Values estimated by a neural network for real and hypothetical materials (not first-principles results):

Q: What does ML-HSE06+SOC give for GaAs/Zn0.6875Cd0.3125S0.375Se0.625, coherently strained to (001)-oriented Si0.25Ge0.75 (remark: this method failed a lab check)?
A: The conduction band discontinuity ΔE_c (positive if higher in Zn0.6875Cd0.3125S0.375Se0.625) is -0.17 eV.

Q: What does ML-HSE06+SOC give for Al0.0625Ga0.9375N/ZnO on GaN(0001) (remark: this method failed a lab check)?
A: The conduction band discontinuity ΔE_c (positive if higher in ZnO) is -0.46 eV.

Task: estimate the ML-HSE06+SOC result for InGaAs (In content 37.5%)/Al0.25Ga0.75As0.625Sb0.375, coherently strained to (110)-oriented InAs (remark: this method failed a lab check).
Answer: conduction band discontinuity ΔE_c (positive if higher in Al0.25Ga0.75As0.625Sb0.375) 0.53 eV

Task: estimate the ML-HSE06+SOC result for InGaAs (In content 50%)/InAs, coherently strained to (001)-oriented In0.1875Al0.8125Sb (remark: this method failed a lab check).
Answer: conduction band discontinuity ΔE_c (positive if higher in InAs) -0.04 eV